Surrogate-model predictions

## tetragonal Ba₂ZrO₄(001) on top of rhombohedral Sr₂NI(0001)
surrogate r²SCAN+rVV10 results
work of separation: 0.2 J/m²

## hexagonal Ti(101̄1) on top of hexagonal CdSe(101̄0)
surrogate r²SCAN+rVV10 results
remark: this method failed a lab check: work of separation
work of separation: 2.1 J/m²

## Ccce AuSn4(010) on Cmcm V2B3(010)
surrogate r²SCAN+rVV10 results
work of separation: 3.1 J/m²

## cubic NaCl(100) on top of cubic SnF₃(100)
surrogate r²SCAN+rVV10 results
work of separation: 0.3 J/m²